According to ML-r²SCAN+D3, non-crystalline Te0.38Se0.36As0.13Si0.13 (remark: a learned potential made the glass) has a formation energy E_f of -0.1 eV atom⁻¹.
According to ML-r2SCAN meta-GGA, Co2PdV(0001) (R-3m, No. 166) has a surface energy γ of 1.6 J m⁻².